The room-temperature ML-estimated band gap for ordered BeSiAs1.5P0.5 is approximately 1.55 electron-volts.